Surrogate-model predictions

Within ML-predicted HSE06, a Ti atom occupying a Ga site beside Re on the Ga site in hexagonal GaN (remark: shallow levels aren't counted) is found to have a location of ε(+4/+3) above the valence band edge of 0.17 eV.